Estimated by a model fitted to DFT

{"compound": "I4/mmm Mn2Au(001) on Pbcn V2C(111)", "method": "ML-r2SCAN+rVV10", "work of interfacial separation [J m-2]": 4}
{"compound": "MoC (112̄0)/Ni₃B (010) interface", "method": "ML-r2SCAN+rVV10", "work of interfacial separation [J m-2]": 4.6}
{"compound": "Fm-3m Ir(110) on I4/mmm TiGa3(112)", "method": "ML-r2SCAN+rVV10", "work of interfacial separation [J m-2]": 4.6}
{"compound": "MgI₂ (0001)/KN₃ (100) interface", "method": "ML-r2SCAN+rVV10", "work of interfacial separation [J m-2]": 0.2}
{"compound": "TiSi₂ (001) [Fddd]/KZnF₃ (110) interface", "method": "ML-r2SCAN+rVV10", "remark": "this method failed a lab check: work of separation", "work of interfacial separation [J m-2]": 1.3}
{"compound": "F-43m TaRuSb(100) on Cmce Ba2PdF6(100)", "method": "ML-r2SCAN+rVV10", "work of interfacial separation [J m-2]": 1.7}
{"compound": "Ti₃AlC (111)/trigonal La₂O₃ (0001) interface", "method": "ML-r2SCAN+rVV10", "remark": "this method failed a lab check: work of separation", "work of interfacial separation [J m-2]": 1.8}
{"compound": "NaI (100)/BaSe₃ (001) interface", "method": "ML-r2SCAN+rVV10", "work of interfacial separation [J m-2]": 0.2}
{"compound": "P63/mmc Cd(0001) on Pm-3m PdCu3(111)", "method": "ML-r2SCAN+rVV10", "work of interfacial separation [J m-2]": 2.3}
{"compound": "Tc (0001)/Ta₂N (112̄1̄) interface", "method": "ML-r2SCAN+rVV10", "work of interfacial separation [J m-2]": 4.7}
{"compound": "LaPt₂ (110)/PrCd (110) interface", "method": "ML-r2SCAN+rVV10", "work of interfacial separation [J m-2]": 2.7}
{"compound": "rhombohedral Al₂O₃ (011̄2)/TlAgTe (100) interface", "method": "ML-r2SCAN+rVV10", "work of interfacial separation [J m-2]": 0.5}
{"compound": "Ti₅Te₄ (110)/HfSe₃ (001) interface", "method": "ML-r2SCAN+rVV10", "remark": "this method failed a lab check: work of separation", "work of interfacial separation [J m-2]": 0.7}
{"compound": "Rh (110)/NbTe₄ (110) interface", "method": "ML-r2SCAN+rVV10", "work of interfacial separation [J m-2]": 2.6}
{"compound": "Tl (0001) on top of N-terminated Ta₂N (0001) (ε-Fe2N structure)", "method": "ML-r2SCAN+rVV10", "remark": "this method has passed no lab check, and failed one on pairs that react", "work of separation (WoS) [J m-2]": 0.9}
{"compound": "R-3m B13C2(0001) on Fm-3m LaS(100)", "method": "ML-r2SCAN+rVV10", "work of interfacial separation [J m-2]": 1.9}